Machine-learning estimates, not calculations

Q: What does surrogate HSE06 give for Be substituting for C paired with Ca on the C site in diamond?
A: The binding energy (positive if they attract) (Be_C(-1) + Ca_C(+1) → Be_C–Ca_C(0)) is 5.9 eV.

Task: estimate the ML-HSE06 result for P on the Al sublattice directly beside substitutional Nb on the Al site in alpha-Al2O3 in R-3c.
Answer: Fermi-level-dependent binding energy at the conduction band's bottom 0.69 eV

Task: estimate the ML-HSE06 result for Ta on the Al site beside a Sr_Al substitution in B3 AlAs.
Answer: complex binding energy for total charge +1 0.77 eV

Task: estimate the surrogate HSE06 result for a complex of molybdenum substituting for titanium and interstitial nitrogen in anatase TiO2 in I41/amd.
Answer: binding energy at E_F = mid-gap -0.37 eV

Task: estimate the ML-estimated HSE06 result for the Na_i defect adjacent to N on the C sublattice in 4H-SiC.
Answer: complex binding energy for total charge +2 -0.52 eV

Task: estimate the ML-estimated HSE06 result for a complex of a single Ga atom replacing O and the Ca-on-Zn substitution at nearest-neighbour separation in wurtzite ZnO.
Answer: binding energy evaluated at the conduction band's bottom -0.2 eV

Q: What does ML-HSE06 give for Si substituting for As paired with Zr occupying one Ga site at nearest-neighbour distance in zinc-blende GaAs in F-43m?
A: The neutral binding energy is 1.75 eV.

Q: What does ML-predicted HSE06 give for the P_Zn-V_In pair in InGaZnO4 in P2/m (an ordered alloy)?
A: The binding energy (positive if they attract) (P_Zn(+3) + v_In(-1) → P_Zn–v_In(+2)) is 1.53 eV.

Task: estimate the surrogate HSE06 result for the S_N-Li_i complex in BN in F-43m.
Answer: energy gain upon S_N(+1) + Li_i(-1) → S_N–Li_i(0) 1.77 eV

Q: What does surrogate HSE06 give for the La_Y-Co_i pair in cubic Y2O3 in Ia-3?
A: The binding energy of the complex formed via La_Y(0) + Co_i(+2) → La_Y–Co_i(+2) is 0.07 eV.

Q: What does ML-estimated HSE06 give for Na on Ga's site next to Y on Ga's site in wurtzite GaN in P63mc?
A: The charge-conserving binding energy for Na_Ga(-1) + Y_Ga(0) → Na_Ga–Y_Ga(-1) is 0.07 eV.

Q: What does ML-predicted HSE06 give for the Co_i defect directly beside Cl on the O sublattice in β-Ga2O3 in C2/m?
A: The energy released by the reaction Cl_O(+1) + Co_i(+2) → Cl_O–Co_i(+3) is -0.96 eV.